Surrogate-model predictions for known or invented materials (not first-principles results)

1. KNbP2 (space group P213): ML-HSE electronic permittivity 9.4
2. Ca3Fe2O6 (calcium iron oxide) (space group C2/c, no. 15): ML-r2SCAN+U and HSE06 electronic permittivity 4.15
3. Pb2CrO5 (space group C2/m): ML-r²SCAN electronic permittivity 4.80
4. SrLa2O4 (strontium lanthanum oxide) (space group Pnma, no. 62): ML-r²SCAN electronic permittivity 4.12
5. Mn2RbCsAs4O14 (space group P-1, no. 2): ML-HSE electronic permittivity 2.98
6. K2Zn4GaAg6Cl19 (space group C2/c): ML-HSE electronic permittivity 3.02
7. EuGaO3 (europium gallium oxide) (space group Pnma, no. 62): ML-HSE electronic permittivity 4.35
8. Sn3LaCrS6 (space group R-3c): ML-r²SCAN electronic permittivity 10.3
9. Ca4GaSb (calcium gallium antimonide) (space group Pnma, no. 62): ML-r²SCAN electronic permittivity by r2SCAN 13.4
10. Ca2Mo3O8 (calcium molybdenum oxide) (space group P-1, no. 2): ML-HSE electronic permittivity 4.71
11. RuAs2 (ruthenium arsenide) (space group I4_122, no. 98): ML-r²SCAN electronic permittivity by r2SCAN 22.6
12. In4MgP4Te (space group Pbcn, no. 60): ML-HSE electronic permittivity 8.5